{"formula": "MgZnTe2", "sg": "P3m1, no. 156", "xc": "ML-r²SCAN + SOC", "conduction band spin splitting parameter αc [eV Å]": 0.1867}
{"formula": "Ra2PbTeO6", "sg": "Fm-3m", "xc": "ML-r²SCAN + SOC", "conduction band spin splitting parameter αc [eV Å]": 0.0000}
{"formula": "C3H4AlN2Cl3", "sg": "P-1, no. 2", "xc": "ML-r²SCAN + SOC", "conduction band spin splitting parameter αc [eV Å]": 0.0000}
{"formula": "TlCoO2(OH)2", "sg": "Cm", "xc": "ML-r²SCAN + SOC", "conduction band spin splitting parameter αc [eV Å]": 0.0904}
{"formula": "MgZn2TeS6", "sg": "C2/c, no. 15", "xc": "ML-r²SCAN + SOC", "conduction band spin splitting parameter αc [eV Å]": 0.0000}
{"formula": "CaScS2F", "sg": "P4/nmm, no. 129", "xc": "ML-r²SCAN + SOC", "conduction band spin splitting parameter αc [eV Å]": 0.0000}
{"formula": "C4H12O3Nb2", "sg": "C2/c, no. 15", "xc": "ML-r²SCAN + SOC", "conduction band spin splitting parameter αc [eV Å]": 0.0000}
{"formula": "NaPdPaTe3", "sg": "Cmcm, no. 63", "xc": "ML-r²SCAN + SOC", "conduction band spin splitting parameter αc [eV Å]": 0.0000}
{"formula": "RbCa2PaO5", "sg": "Immm, no. 71", "xc": "ML-r²SCAN + SOC", "conduction band spin splitting parameter αc [eV Å]": 0.0000}
{"formula": "LiAc4AgO8", "sg": "Cmmm, no. 65", "xc": "ML-r²SCAN + SOC", "conduction band spin splitting parameter αc [eV Å]": 0.0000}
{"formula": "C14H10Cl2Zr2O", "sg": "P-1", "xc": "ML-r²SCAN + SOC", "conduction band spin splitting parameter αc [eV Å]": 0.0000}
{"formula": "YAuGeS3", "sg": "Pnma, no. 62", "xc": "ML-r²SCAN + SOC", "conduction band spin splitting parameter αc [eV Å]": 0.0000}
{"formula": "Pb4CdF10", "sg": "R-3m", "xc": "ML-r²SCAN + SOC", "conduction band spin splitting parameter αc [eV Å]": 0.0000}
{"formula": "C18H24FeN14O6", "sg": "R-3", "xc": "ML-r²SCAN + SOC", "conduction band spin splitting parameter αc [eV Å]": 0.0000}
{"formula": "C12H9AuBr3B3", "sg": "P-1, no. 2", "xc": "ML-r²SCAN + SOC", "conduction band spin splitting parameter αc [eV Å]": 0.0000}
{"formula": "In2AgP3SeO15", "sg": "Fdd2", "xc": "ML-r²SCAN + SOC", "conduction band spin splitting parameter αc [eV Å]": 0.0627}